ML-r²SCAN with hybrid band edges gives the a-Sc₀.₇Al₀.₃O₁.₅/4H-SiC interface (remark: a learned potential made the glass; this method failed a lab check) a band offset CBM(Sc₀.₇Al₀.₃O₁.₅) − CBM(4H-SiC) of 0.9 eV. ML-r²SCAN with hybrid band edges gives the a-Al₀.₈Y₀.₂O₁.₅/SiGe interface (remark: a learned potential made the glass; this method failed a lab check) a band offset CBM(Al₀.₈Y₀.₂O₁.₅) − CBM(SiGe) of 2.1 eV. ML-r²SCAN with hybrid band edges gives the a-AlLuO₃/1L MoS₂ interface (remark: a learned potential made the glass; this method failed a lab check) a band offset CBM(AlLuO₃) − CBM(MoS₂) of 2.9 eV. ML-r²SCAN with hybrid band edges predicts that amorphous Mg0.8Nb0.2O1.11N0.12 on GaN (remark: a learned potential made the glass; this method failed a lab check) has a band offset CBM(Mg₀.₈Nb₀.₂O₁.₁₁N₀.₁₂) − CBM(GaN) of 1.0 eV. ML-r²SCAN with hybrid band edges gives amorphous AlGaO3 on monolayer WSe2 (remark: a learned potential made the glass; this method failed a lab check) a band offset CBM(AlGaO₃) − CBM(WSe₂) of 0.1 eV. ML-r²SCAN with hybrid band edges predicts that the a-Mg₀.₈Si₀.₂O₁.₂/4H-SiC interface (remark: a learned potential made the glass; this method failed a lab check) has a band offset CBM(Mg₀.₈Si₀.₂O₁.₂) − CBM(4H-SiC) of 0.7 eV. ML-r²SCAN with hybrid band edges gives the a-Mg₀.₆La₀.₄O₁.₂/Ge₇Sn interface (remark: a learned potential made the glass; this method failed a lab check) a band offset CBM(Mg₀.₆La₀.₄O₁.₂) − CBM(Ge₇Sn) of 3.1 eV. ML-r²SCAN with hybrid band edges gives the a-MgO/1L WS₂ interface (remark: a learned potential made the glass; this method failed a lab check) a band offset CBM(MgO) − CBM(WS₂) of 2.6 eV. ML-r²SCAN with hybrid band edges gives the a-Ta₀.₆Y₀.₄O₂.₁/Si interface (remark: a learned potential made the glass; this method failed a lab check) a band offset CBM(Ta₀.₆Y₀.₄O₂.₁) − CBM(Si) of 1.0 eV. ML-r²SCAN with hybrid band edges gives the a-Hf₀.₉Sc₀.₁O₁.₉₅/4H-SiC interface (remark: a learned potential made the glass; this method failed a lab check) a band offset CBM(Hf₀.₉Sc₀.₁O₁.₉₅) − CBM(4H-SiC) of 0.9 eV. ML-r²SCAN with hybrid band edges gives the a-Al₀.₅Sc₀.₅O₀.₉₁P₀.₃₉/GaN interface (remark: a learned potential made the glass; this method failed a lab check) a band offset CBM(Al₀.₅Sc₀.₅O₀.₉₁P₀.₃₉) − CBM(GaN) of 1.6 eV. ML-r²SCAN with hybrid band edges predicts that the a-Hf₀.₈Ni₀.₂O₁.₅₄N₀.₁₇/GaN interface (remark: a learned potential made the glass; this method failed a lab check) has a band offset CBM(Hf₀.₈Ni₀.₂O₁.₅₄N₀.₁₇) − CBM(GaN) of 1.5 eV.